- tetragonal Ba₃Rh₂Zn₄ intermetallic (P4/mmm): ML-r2SCAN ε″ (interband, 0.5 eV) 45